Machine-learning estimates, not calculations

Q: What does estimated HSE give for a beryllium–germanium defect pair (Be(i)–Ge(In)) in CuAu-type In0.5Ga0.5As (an ordered alloy) (remark: shallow levels aren't counted)?
A: The trap level Et − Ev (+/3+) is 0.32 eV.

Task: estimate the surrogate HSE result for a gold–silver defect pair (Au(Si)–Ag(Si)) in diamond cubic silicon (space group Fd-3m, no. 227).
Answer: binding energy for Ag(Si)^{0} + Au(Si)^{+} -> (Ag(Si)-Au(Si))^{+} (positive = bound) 1.63 eV